Estimates for ideal, clean interfaces

surrogate r2SCAN+rVV10 predicts that a film of pyrite-type palladium diantimonide (110) on cubic lithium telluride (110) (remark: this method failed a lab check: work of separation) has an interfacial work of separation of 0.77 J m-2.